# A fitted model's guesses for real and hypothetical materials (not calculations)

## glassy Bi0.55Si0.45Ox
ML-r²SCAN results
remark: a learned potential made the glass
ε_s: 15.1

## amorphous Hf52Zr40Sc8 oxynitride with 49% N
ML-r²SCAN results
remark: a learned potential made the glass
ε_s: 26.7

## glassy Li0.56Si0.26P0.18Ox
ML-r²SCAN results
remark: a learned potential made the glass
ε_s: 6.28

## amorphous B65Cu20Zr9Ba6 oxide
ML-r²SCAN results
remark: a learned potential made the glass
ε_s: 7.31

## amorphous Hf85Al15 oxynitride with 30% N
ML-r²SCAN results
remark: a learned potential made the glass
ε_s: 21.1

## amorphous Hf85B15 oxynitride with 35% N
ML-r²SCAN results
remark: a learned potential made the glass
ε_s: 21.0

## glassy HfTiLaOx (Hf:Ti:La = 83:13:4)
ML-r²SCAN results
remark: a learned potential made the glass
ε_s: 20.4

## amorphous La98Al2 oxide
ML-r²SCAN results
remark: a learned potential made the glass
ε_s: 26.4

## amorphous La60Zr37Al3 oxide
ML-r²SCAN results
remark: a learned potential made the glass
ε_s: 24.8

## amorphous Mg64Ti25Hf11 oxide
ML-r²SCAN results
remark: a learned potential made the glass
ε_s: 15.8

## amorphous Zr58Hf26Si13Ti3 oxide
ML-r²SCAN results
remark: a learned potential made the glass
ε_s: 19.3

## amorphous Si13Ge9Se72S6
ML-r²SCAN results
remark: a learned potential made the glass
ε_s: 6.70

## amorphous Cu66Mg21Al13 oxide
ML-r²SCAN results
remark: a learned potential made the glass
ε_s: 11.7

## glassy Hf0.68Ca0.32Ox
ML-r²SCAN results
remark: a learned potential made the glass
ε_s: 16.9

## glassy Si-Ca-Zr-B-O-N (cation ratio Si:Ca:Zr:B = 38:26:22:14, N/(N+O) = 0.28)
ML-r²SCAN results
remark: a learned potential made the glass
ε_s: 11.4

## glassy Si0.44Al0.39Ge0.17Ox
ML-r²SCAN results
remark: a learned potential made the glass
ε_s: 5.56

## glassy Mg–Sb–S (45 at.% Mg, 37 at.% Sb and 18 at.% S)
ML-r²SCAN results
remark: a learned potential made the glass
ε_s: 19.4

## glassy Ta0.44Y0.43Al0.13Ox
ML-r²SCAN results
remark: a learned potential made the glass
ε_s: 18.0

## glassy Hf-Y-O-N (cation ratio Hf:Y = 67:33, N/(N+O) = 0.41)
ML-r²SCAN results
remark: a learned potential made the glass
ε_s: 22.5

## glassy Ta0.42Hf0.4Lu0.18Ox
ML-r²SCAN results
remark: a learned potential made the glass
ε_s: 17.9

## glassy Al–Si–Te–S (15 at.% Al, 49 at.% Si, 6 at.% Te and 30 at.% S)
ML-r²SCAN results
remark: a learned potential made the glass
ε_s: 10.6

## glassy Y-Hf-O-N (cation ratio Y:Hf = 62:38, N/(N+O) = 0.41)
ML-r²SCAN results
remark: a learned potential made the glass
ε_s: 21.4

## amorphous Al52Cu48 oxynitride with 41% N
ML-r²SCAN results
remark: a learned potential made the glass
ε_s: 11.6

## glassy Ga0.55Al0.27Zn0.18Ox
ML-r²SCAN results
remark: a learned potential made the glass
ε_s: 10.7